# ML estimates for real and hypothetical materials (not first-principles results)

ML-r²SCAN+rVV10 run on ScSb (#225) finished: reflectance (450 nm) = 44.4 %
ML-DFT (r2SCAN) run on YSc3In4Cu16 (#204) finished: daylight through a 10 nm film = 26.3 %
ML-DFT (r2SCAN) run on Zr3MoAu4O5 (#111) finished: cohesive energy = 5.90 eV/atom
ML-DFT (r2SCAN) run on Ca3Au4Rh7 (#71) finished: density = 10.9 g/cm³
ML-DFT (r2SCAN) run on Ge6Cu2Si (#166) finished: Young's modulus = 119 GPa
ML-r²SCAN+rVV10 run on KLi4Os6 (#38) finished: resistivity times mean free path along worst axis = 181 ×10⁻¹⁶ Ω m²
ML-r²SCAN+U run on Li2CdCl4 (#62), calculated at 300 K finished: frequency below which heat is carried (50%) = 34.0 cm-1
ML-r²SCAN+rVV10 and r²SCAN run on Hf3Br4I2 (#15) finished: strongest infrared line = 160 cm-1
ML-DFT (r2SCAN) run on CeTi6S8 (C2) finished: elastic constant (C33) = 178 GPa
ML-r²SCAN+rVV10 run on P42/mnm RuO2(101) on P63/mmc Ru(10-10) finished: contact potential = 0.51 eV
ML-r²SCAN+rVV10 run on BaSnAs2 (#15), calculated at 300 K finished: isochoric heat capacity = 1.30 MJ/(m³ K)
ML-r²SCAN+rVV10 run on Cu2BeSiSe2S2 (#5) finished: Young's modulus = 111 GPa
ML-hybrid DFT (HSE06) run on Sr2ZnIrO6 (Fm-3m) finished: electronic polarisability = 17.9 Å³ per formula unit
ML-DFT (r2SCAN) run on Sr2RhSiO6 (#12) finished: cohesive energy = 5.56 eV/atom
ML-DFT (r2SCAN) run on Ta3Ni (Pm-3n) finished: interband ε2 (1.25 eV) = 51.0
ML-DFT (r2SCAN) run on Ba3Gd2Sc2PtO10 (#12) finished: zero point energy = 51.2 meV/atom